Machine-learning estimates for materials that may not exist (not calculations):

We ran ML-r2SCAN+rVV10 on TlInGeSe3 (C2) and found that its E_f is -0.49 eV/atom.
When ScPd4Be intermetallic (P-3m1) is calculated with ML-DFT (r2SCAN), the E_f is -0.68 eV/atom.
We ran ML-DFT (r2SCAN) on ScRuSi2 (Pbam) and found that its E_f is -0.84 eV/atom.
When Ni3FeGaTcO8 (R3m) is calculated with ML-r2SCAN+U, the E_f is -1.57 eV/atom.
When SbCl3 (P212121) is calculated with ML-HSE06+D3, the E_f is -1.01 eV/atom.
We ran ML-r2SCAN+rVV10 on Ag2SnCa2Se (Cmc21) and found that its E_f is -0.89 eV/atom.
When Cs3RbSr4P4O16 (C2) is calculated with ML-r2SCAN+rVV10, the E_f is -2.90 eV/atom.
When Ti2PS2 (P21/c) is calculated with ML-DFT (r2SCAN), the E_f is -1.42 eV/atom.